Note: every value here is a machine-learned estimate of the named method's result; none was calculated or measured. Some random noise has been added.

The table lists the surrogate r²SCAN relaxed work of adhesion for the Ag(111)-on-B-terminated W2B(001) (CuAl2 type) interface carrying 10.8 B atoms per square nanometre (remark: not checked against measurements) as about 1.7 J m-2.
What does surrogate r2SCAN+rVV10 give for the relaxed work of separation (impurity left on the energetically preferred surface) of the Cu(111)/LaGaO3(100) (orthorhombic perovskite type) interface with C impurities at 1.2e15 cm⁻² (remark: this method failed a lab check: a work of adhesion's change between two substrates)? 1.1 J m-2.
We report the surrogate r2SCAN+rVV10 work of separation for Al3Sc(111) on VSi-terminated V3Si(001) (A15 type) with Mg impurities at 8.4e14 cm⁻² between them (remark: this method has passed no lab check, and failed one on pairs that react) as about 1.9 J m-2.
With surrogate r2SCAN+rVV10, the relaxed adhesion energy (work per area to split the interface, minimized over which surface keeps the impurity) for ZrO2(111) (baddeleyite structure) coated with Ir(111), with 1.1e15 C atoms per square centimetre at the boundary (remark: this method failed a lab check: a work of adhesion's change between two substrates) is 1.0 J m-2.
The separation energy per unit area (after relaxation, impurity kept on the side that minimizes the energy) that surrogate r²SCAN assigns to NiAl(110) on Ti2N(110) (anti-rutile type) with 6.3e14 F atoms per square centimetre trapped beneath the film (remark: not checked against measurements) is about 0.2 J m-2.
The relaxed separation work (lower of the values for leaving the impurity on the film or on the substrate) for Hf(0001) deposited over 4.7 C atoms per square nanometre on LiCl(001) (rock salt type) (remark: this method failed a lab check: a work of adhesion's change between two substrates), according to surrogate r2SCAN+rVV10, is about 0.6 J m-2.
For Ta2C(01-12) (anti-CdI2 type) covered first with 6.6e14 atoms/cm² of C and then with Ru(0001) (remark: not checked against measurements), the surrogate r²SCAN work of separation after relaxation is 3.50 J m-2.
